{"compound": "P42/mnm TaO2(100) on Cmc21 Zn2PN3(100)", "method": "ML-r2SCAN+rVV10 with HSE06 band edges", "remark": "this method failed a lab check", "electron barrier [eV]": 1.91}
{"compound": "hexagonal Pd2Si(10-10) contact to 6H SiC(10-10)", "method": "ML-r2SCAN+rVV10 with HSE06 band edges", "remark": "this method failed a lab check", "electron barrier [eV]": 1.64}